{"compound": "Pt12Zn3Ge", "space_group": "P4/mmm", "method": "ML-r2SCAN", "hyperbolic spectral bandwidth Δ(ħω) [eV]": 0.00}
{"compound": "B₅Ir", "space_group": "P4/mmm", "method": "ML-r2SCAN", "hyperbolic spectral bandwidth Δ(ħω) [eV]": 0.00}
{"compound": "Sc₂TiSi₄Sn₃Ru₁₀", "space_group": "P4/mbm", "method": "ML-r2SCAN", "hyperbolic spectral bandwidth Δ(ħω) [eV]": 0.00}
{"compound": "YLa₃Bi", "space_group": "Pmmm", "method": "ML-r2SCAN", "hyperbolic spectral bandwidth Δ(ħω) [eV]": 0.00}
{"compound": "PdNi₄", "space_group": "Immm", "method": "ML-r2SCAN", "hyperbolic spectral bandwidth Δ(ħω) [eV]": 0.00}
{"compound": "Y₁₂Cu₅In", "space_group": "Immm", "method": "ML-r2SCAN", "hyperbolic spectral bandwidth Δ(ħω) [eV]": 0.00}
{"compound": "ScPd4Zn4", "space_group": "I4/mmm", "method": "ML-r2SCAN", "hyperbolic spectral bandwidth Δ(ħω) [eV]": 0.00}
{"compound": "Nd₂Si₆Ni₂Sb", "space_group": "Cmcm", "method": "ML-r2SCAN", "hyperbolic spectral bandwidth Δ(ħω) [eV]": 0.00}
{"compound": "Y2Cu3ZnSn4", "space_group": "P-4m2", "method": "ML-r2SCAN", "hyperbolic spectral bandwidth Δ(ħω) [eV]": 0.00}
{"compound": "LaRu₂SnP", "space_group": "P4/nmm", "method": "ML-r2SCAN", "hyperbolic spectral bandwidth Δ(ħω) [eV]": 0.00}
{"compound": "Ca4Au3Ge", "space_group": "Immm", "method": "ML-r2SCAN", "hyperbolic spectral bandwidth Δ(ħω) [eV]": 0.00}
{"compound": "Ca₂Ge₃Al", "space_group": "Fmmm", "method": "ML-r2SCAN", "hyperbolic spectral bandwidth Δ(ħω) [eV]": 0.00}
{"compound": "Sr2Zn5N", "space_group": "Cmcm", "method": "ML-r2SCAN", "hyperbolic spectral bandwidth Δ(ħω) [eV]": 0.00}
{"compound": "Ir₂NbRh₂", "space_group": "P1̄", "method": "ML-r2SCAN", "hyperbolic spectral bandwidth Δ(ħω) [eV]": 0.00}
{"compound": "TiZrC₂", "space_group": "R3̄m", "method": "ML-r2SCAN", "hyperbolic spectral bandwidth Δ(ħω) [eV]": 0.00}
{"compound": "Bi₃Rh₂Sn₄", "space_group": "C2/m", "method": "ML-r2SCAN", "hyperbolic spectral bandwidth Δ(ħω) [eV]": 0.00}
{"compound": "FeAgSb2", "space_group": "P-3m1", "method": "ML-r2SCAN", "hyperbolic spectral bandwidth Δ(ħω) [eV]": 0.00}
{"compound": "Y₈MgScIn₆", "space_group": "P4/mmm", "method": "ML-r2SCAN", "hyperbolic spectral bandwidth Δ(ħω) [eV]": 0.00}
{"compound": "Mg5Cu6Si", "space_group": "Immm", "method": "ML-r2SCAN", "hyperbolic spectral bandwidth Δ(ħω) [eV]": 0.00}
{"compound": "Ni₆Sb₃Au₃Se₁₄", "space_group": "P3̄m1", "method": "ML-r²SCAN+rVV10", "hyperbolic spectral bandwidth Δ(ħω) [eV]": 0.00}
{"compound": "SmGaTl", "space_group": "P6₃/mmc", "method": "ML-r2SCAN", "hyperbolic spectral bandwidth Δ(ħω) [eV]": 0.00}
{"compound": "Ag₇Cu₂", "space_group": "P4̄m2", "method": "ML-r2SCAN", "hyperbolic spectral bandwidth Δ(ħω) [eV]": 0.00}
{"compound": "Ba3WN3", "space_group": "P63/m", "method": "ML-r²SCAN+rVV10", "hyperbolic spectral bandwidth Δ(ħω) [eV]": 0.27}
{"compound": "LaCoRh₅", "space_group": "P4/mmm", "method": "ML-r2SCAN", "hyperbolic spectral bandwidth Δ(ħω) [eV]": 0.00}
{"compound": "Ta2AlIn9Rh9Au12", "space_group": "I41md", "method": "ML-r2SCAN", "hyperbolic spectral bandwidth Δ(ħω) [eV]": 0.00}
{"compound": "CsRb₃Zn₆Ge₂Sb₈", "space_group": "C222", "method": "ML-r2SCAN", "hyperbolic spectral bandwidth Δ(ħω) [eV]": 0.00}
{"compound": "SrZn₂Rh₂B", "space_group": "P4/mmm", "method": "ML-r2SCAN", "hyperbolic spectral bandwidth Δ(ħω) [eV]": 0.00}
{"compound": "Ta₃Ge", "space_group": "Pmmn", "method": "ML-r2SCAN", "hyperbolic spectral bandwidth Δ(ħω) [eV]": 0.00}
{"compound": "Sc₂AlZn", "space_group": "Pmmm", "method": "ML-r2SCAN", "hyperbolic spectral bandwidth Δ(ħω) [eV]": 0.00}
{"compound": "Rh₅W₅Mo₂", "space_group": "C2/m", "method": "ML-r2SCAN", "hyperbolic spectral bandwidth Δ(ħω) [eV]": 0.00}
{"compound": "W2Co3Ir4", "space_group": "C2/m", "method": "ML-r2SCAN", "hyperbolic spectral bandwidth Δ(ħω) [eV]": 0.00}
{"compound": "Ca₂Hf₃Ag₈Pd₂₃", "space_group": "P2/m", "method": "ML-r²SCAN+rVV10", "hyperbolic spectral bandwidth Δ(ħω) [eV]": 0.00}